- BaBi2PdS5 in Immm: ML-r2SCAN permittivity at 633 nm (ε1) 11.3
- AsSrTh in I4/mmm: ML-r2SCAN+rVV10 permittivity at 633 nm (ε1) 3.8
- FeIn4Mg5 in P4/mmm: ML-r2SCAN permittivity at 633 nm (ε1) -21.0
- InIr2SiV2 in R-3: ML-r2SCAN permittivity at 633 nm (ε1) 12.2
- InTi4Y5 in P4/mmm: ML-r2SCAN permittivity at 633 nm (ε1) 0.0
- Ir5Ti6V in P21212: ML-r2SCAN permittivity at 633 nm (ε1) 4.2
- AlBaSnSr in Amm2: ML-r2SCAN permittivity at 633 nm (ε1) 6.6
- CMo2SiY in Cmcm: ML-r2SCAN permittivity at 633 nm (ε1) 1.5
- Sc4Pd3Ge in R-3m: ML-r2SCAN permittivity at 633 nm (ε1) -2.0
- Ca2Co3Ga4MgNi in Cmcm: ML-r2SCAN permittivity at 633 nm (ε1) -4.8
- Ga2IrLaZn in Imm2: ML-r2SCAN permittivity at 633 nm (ε1) -6.0
- Al4PdZr5 in P4/mmm: ML-r2SCAN permittivity at 633 nm (ε1) -1.7
- Zr8Ti12Mn5Fe10 in Immm: ML-r2SCAN permittivity at 633 nm (ε1) 2.2
- BaTe2Y in R-3m: ML-r2SCAN permittivity at 633 nm (ε1) 2.6
- Sc6W2SeS3 in C2/m: ML-r2SCAN permittivity at 633 nm (ε1) 5.5
- CuN3Zr4 in P63/mmc: ML-r2SCAN permittivity at 633 nm (ε1) -7.8